compound  symmetry  system  method  E_vac − E_F [eV]
Sr₂Pd₁₂Sb₇  P-3  (01-11) surface  ML-DFT (r2SCAN)  4.1